Estimated by a model fitted to DFT

orthorhombic Rb2S3(010)/orthorhombic perovskite NaMgF3(101) was studied in surrogate r2SCAN+rVV10, where its interface separation energy equals 0.67 J/m^2. Within surrogate r2SCAN+rVV10, tetragonal Pd4Se(001)/tetragonal CaMoO4(001) (remark: this method failed a lab check: work of separation) is found to have an interface separation energy of 1.06 J/m^2. Within surrogate r2SCAN+rVV10, orthorhombic Ti6Ge5(010)/orthorhombic Ca2Sn(001) (remark: this method failed a lab check: work of separation) is found to have an interface separation energy of 1.63 J/m^2. Within surrogate r2SCAN+rVV10, tetragonal Ta2B(001)/cubic Ge(110) (remark: this method failed a lab check: work of separation) is found to have an interface separation energy of 3.42 J/m^2. Within surrogate r2SCAN+rVV10, Cmce Ga(001) on I4/mmm Bi2O2Se(103) (remark: this method failed a lab check: work of separation) is found to have an interface separation energy of 0.84 J/m^2. tetragonal PdHg(110)/half-Heusler TaRuSb(110) was studied in surrogate r2SCAN+rVV10 (remark: this method failed a lab check: work of separation), where its interface separation energy equals 2.45 J/m^2. hexagonal GaS(0001)/cubic BaZrO3(100) was studied in surrogate r2SCAN+rVV10, where its interface separation energy equals 0.44 J/m^2. the Na(110)/TaSi2(11−21) interface was studied in surrogate r2SCAN+rVV10 (remark: this method has passed no lab check, and failed one on pairs that react), where its work of interfacial separation per unit area equals 1.29 J/m^2.